Approximate values from a learned model for known or invented materials:

Rb2CdZn2S4 (C2/m, #12) / ML-G0W0 with spin-orbit coupling / predicted band gap: 3.49 eV
Zn2CoSe3 (R-3m, #166) / ML-HSE06+D3 / predicted band gap: 1.55 eV
ordered Rb0.25Li0.75GdMnH6 (R3m, #160) / ML-HSE06 / predicted band gap: 1.96 eV
Y8ScAl7O24 (P-1, #2) / ML-HSE06 / predicted band gap: 6.92 eV